Learned estimates of DFT results for materials that may not exist.

ML-r2SCAN+rVV10 gives Pd(001) on HfN(110) (rock salt structure) (remark: this method failed a lab check) a work of interfacial separation per unit area of 4.21 J m⁻².
ML-r2SCAN+rVV10 predicts that CuPd(110)/Ni<sub>2</sub>B(101) (remark: this method failed a lab check) has a work of interfacial separation per unit area of 3.85 J m⁻².
ML-r2SCAN+rVV10 predicts that Cu(001)/Ca-terminated CaTiO<sub>3</sub>(010) (remark: this method failed a lab check) has a work of interfacial separation per unit area of 0.98 J m⁻².
ML-r2SCAN+rVV10 gives Zn(0001)/YF<sub>3</sub>(111) (remark: this method failed a lab check) a work of interfacial separation per unit area of 0.38 J m⁻².
ML-r2SCAN+rVV10 predicts that TiAl(101)/TiN(110) (remark: this method failed a lab check) has a work of interfacial separation per unit area of 3.46 J m⁻².
ML-r2SCAN+rVV10 predicts that NiAl(110)/Y<sub>2</sub>SiO<sub>5</sub>(001) (remark: this method failed a lab check) has a work of interfacial separation per unit area of 1.10 J m⁻².
ML-r2SCAN+rVV10 predicts that Cu(111)/ZrSi(210) (remark: this method failed a lab check) has a work of interfacial separation per unit area of 2.94 J m⁻².
ML-r2SCAN+rVV10 predicts that Pb(001) on Ti-ended Ti2AlC(0001) (211 MAX structure) (remark: this method failed a lab check) has a work of interfacial separation per unit area of 2.66 J m⁻².
ML-r2SCAN+rVV10 gives Ni(111)/AlN(11−20) (remark: this method failed a lab check) a work of interfacial separation per unit area of 2.28 J m⁻².
ML-r2SCAN+rVV10 predicts that Al(111)/NbN(001) (remark: this method failed a lab check) has a work of interfacial separation per unit area of 1.67 J m⁻².
ML-r2SCAN+rVV10 predicts that W(110)/PtCoO<sub>2</sub>(01−12) (remark: this method failed a lab check) has a work of interfacial separation per unit area of 3.68 J m⁻².
ML-r2SCAN+rVV10 gives NiAl(110) on Ta2O5(110) (B-type pentoxide structure) (remark: this method failed a lab check) a work of interfacial separation per unit area of 1.03 J m⁻².
ML-r2SCAN+rVV10 predicts that Pt<sub>3</sub>Sn(111)/NbN(110) (remark: this method failed a lab check) has a work of interfacial separation per unit area of 3.22 J m⁻².
ML-r2SCAN+rVV10 gives CuPd(110)/TiN(001) (remark: this method failed a lab check) a work of interfacial separation per unit area of 2.38 J m⁻².
ML-r2SCAN+rVV10 gives Ca(001)/Li<sub>2</sub>SiO<sub>3</sub>(100) (remark: this method failed a lab check) a work of interfacial separation per unit area of 0.48 J m⁻².
ML-r2SCAN+rVV10 predicts that Bi(0001)/ZrSi(210) (remark: this method failed a lab check) has a work of interfacial separation per unit area of 0.88 J m⁻².
ML-r2SCAN+rVV10 predicts that Cu(001)/SrF<sub>2</sub>(110) (remark: this method failed a lab check) has a work of interfacial separation per unit area of 0.49 J m⁻².
ML-r2SCAN+rVV10 gives La(001) on Mo-ended Mo3Si(001) (A15 structure) (remark: this method failed a lab check) a work of interfacial separation per unit area of 2.94 J m⁻².
ML-r2SCAN+rVV10 predicts that CuPd(110)/CaTiO<sub>3</sub>(001) (remark: this method failed a lab check) has a work of interfacial separation per unit area of 1.11 J m⁻².
ML-r2SCAN+rVV10 predicts that Cu(001) on YB6(111) (calcium hexaboride structure) (remark: this method failed a lab check) has a work of interfacial separation per unit area of 2.24 J m⁻².
ML-r2SCAN+rVV10 predicts that Nb(110) on Ta-ended TaB2(0001) (aluminium diboride structure) (remark: this method failed a lab check) has a work of interfacial separation per unit area of 5.20 J m⁻².
ML-r2SCAN+rVV10 predicts that Mg(0001)/Ca-terminated CaZrO<sub>3</sub>(010) (remark: this method failed a lab check) has a work of interfacial separation per unit area of 0.81 J m⁻².
ML-r2SCAN+rVV10 gives Na(110) on NaCl(110) (rock salt structure) (remark: this method failed a lab check) a work of interfacial separation per unit area of 0.30 J m⁻².
ML-r2SCAN+rVV10 gives Sn(100) on Si2N2O(110) (sinoite structure) (remark: this method failed a lab check) a work of interfacial separation per unit area of 1.05 J m⁻².
ML-r2SCAN+rVV10 gives Co(0001)/MgB<sub>2</sub>(10−11) (remark: this method failed a lab check) a work of interfacial separation per unit area of 3.34 J m⁻².
ML-r2SCAN+rVV10 gives Tl(0001)/BaF<sub>2</sub>(111) (remark: this method failed a lab check) a work of interfacial separation per unit area of 0.31 J m⁻².
ML-r2SCAN+rVV10 predicts that Ni(111) on NaF(001) (rock salt structure) (remark: this method failed a lab check) has a work of interfacial separation per unit area of 0.42 J m⁻².
ML-r2SCAN+rVV10 gives Tl(0001)/LaAlO<sub>3</sub>(11−20) (remark: this method failed a lab check) a work of interfacial separation per unit area of 0.54 J m⁻².
ML-r2SCAN+rVV10 predicts that Pb(001) on KBr(110) (rock salt structure) (remark: this method failed a lab check) has a work of interfacial separation per unit area of 0.23 J m⁻².
ML-r2SCAN+rVV10 predicts that Pt(001) on Si-ended La2SiO5(010) (X1 oxyorthosilicate structure) (remark: this method failed a lab check) has a work of interfacial separation per unit area of 1.10 J m⁻².
ML-r2SCAN+rVV10 predicts that Fe(110)/Ta<sub>2</sub>O<sub>5</sub>(111) (remark: this method failed a lab check) has a work of interfacial separation per unit area of 1.63 J m⁻².
ML-r2SCAN+rVV10 gives RuAl(110) on Ti-ended Ti2GaC(0001) (211 MAX structure) (remark: this method failed a lab check) a work of interfacial separation per unit area of 5.09 J m⁻².